Estimated by a model fitted to DFT

- P63/mcm Y5Ge3(10-10) on Im-3m Na(110): ML-predicted r2SCAN+rVV10 interfacial work of separation 0.95 J m⁻²
- Pnma Fe3C(110) on P6/mmm NbB2(10-11): ML-predicted r2SCAN+rVV10 interfacial work of separation 3.46 J m⁻²
- RhSi (100) on top of CrSi<sub>2</sub> (10-10): ML-predicted r2SCAN+rVV10 (remark: this method failed a lab check: work of separation) interfacial work of separation 3.1 J m⁻²
- Au (111) on top of trigonal GeO<sub>2</sub> (10-10): ML-predicted r2SCAN+rVV10 (remark: this method failed a lab check: work of separation) interfacial work of separation 1.48 J m⁻²
- Al (100) on top of Ti<sub>2</sub>C (100): ML-predicted r2SCAN+rVV10 interfacial work of separation 2.77 J m⁻²
- Re (10-11) on top of Zr<sub>5</sub>Te<sub>4</sub> (110): ML-predicted r2SCAN+rVV10 interfacial work of separation 2.16 J m⁻²
- MoO<sub>3</sub> (100) on top of TmOI (001): ML-predicted r2SCAN+rVV10 interfacial work of separation 0.21 J m⁻²
- In (001) on top of CrB (111): ML-predicted r2SCAN+rVV10 interfacial work of separation 1.97 J m⁻²
- Pm-3m Ba3SnO(100) on Im-3m Ir3Ge7(100): ML-predicted r2SCAN+rVV10 interfacial work of separation 1.93 J m⁻²
- interface between Ir (001) and SrF<sub>2</sub> (110) (fluorite type): ML-predicted r2SCAN+rVV10 (remark: this method failed a lab check: a work of adhesion's change between two substrates) interfacial work of separation 0.58 J m⁻²
- Ni<sub>2</sub>Si (101) on top of W<sub>2</sub>C (010): ML-predicted r2SCAN+rVV10 interfacial work of separation 4.59 J m⁻²
- tetragonal HfO<sub>2</sub> (001) on top of Ca<sub>2</sub>Al<sub>2</sub>O<sub>5</sub> (010): ML-predicted r2SCAN+rVV10 interfacial work of separation 2.09 J m⁻²
- Zr<sub>2</sub>Ni (110) on top of SnS (100): ML-predicted r2SCAN+rVV10 (remark: this method failed a lab check: work of separation) interfacial work of separation 2.41 J m⁻²
- CoPt (101) on top of CdGeAs<sub>2</sub> (101): ML-predicted r2SCAN+rVV10 (remark: this method failed a lab check: work of separation) interfacial work of separation 1.71 J m⁻²
- HgIn (11-20) on top of Li<sub>2</sub>PdO<sub>2</sub> (001): ML-predicted r2SCAN+rVV10 (remark: this method failed a lab check: work of separation) interfacial work of separation 0.53 J m⁻²
- RuO<sub>2</sub> (100) on top of BaPbO<sub>3</sub> (001): ML-predicted r2SCAN+rVV10 (remark: this method failed a lab check: work of separation) interfacial work of separation 1.77 J m⁻²
- interface between Hf (0001) and VSi-terminated V<sub>3</sub>Si (001) (A15 type): ML-predicted r2SCAN+rVV10 (remark: this method has passed no lab check, and failed one on pairs that react) interfacial work of separation 4.29 J m⁻²
- Zr<sub>3</sub>AlN (001) on top of AuSn (0001): ML-predicted r2SCAN+rVV10 interfacial work of separation 2.96 J m⁻²
- MgCu<sub>2</sub> (110) on top of AlF<sub>3</sub> (11-20): ML-predicted r2SCAN+rVV10 (remark: this method failed a lab check: work of separation) interfacial work of separation 0.8 J m⁻²
- bcc W (110) on top of SrZn<sub>2</sub>P<sub>2</sub> (10-11): ML-predicted r2SCAN+rVV10 (remark: this method failed a lab check: work of separation) interfacial work of separation 1.97 J m⁻²
- YbHg (110) on top of CuGaS<sub>2</sub> (110): ML-predicted r2SCAN+rVV10 (remark: this method failed a lab check: work of separation) interfacial work of separation 1.83 J m⁻²
- BaBr<sub>2</sub> (100) on top of SrO (100): ML-predicted r2SCAN+rVV10 interfacial work of separation 0.3 J m⁻²
- Cr (100) on top of SrCl<sub>2</sub> (111): ML-predicted r2SCAN+rVV10 (remark: this method failed a lab check: work of separation) interfacial work of separation 0.38 J m⁻²
- Sb<sub>2</sub>Se<sub>3</sub> (100) on top of CoAsS (120): ML-predicted r2SCAN+rVV10 interfacial work of separation 0.62 J m⁻²